Surrogate-model predictions

When diffusion of the Au_Si-Vac_Si complex in SiC in P6₃mc (4H, charge state +1) is calculated with surrogate r²SCAN, the migration barrier is 4.12 eV.